Estimates, from a fitted model

# ML-estimated elastic stiffness constant C11 [GPa]
ZrFeAl4 = 231
Sm2Ni3Sn4 = 146
Ca2MnCu2Sn3 = 103
K2Pt0.96Cu0.04Br6 = 21.0
Mn2Tl2PF11 = 54
NbBi2Cl4O2F3 = 60
Ru0.86Pd0.14 (P63/mmc) = 508
V0.2Mo0.8 (Im-3m) = 432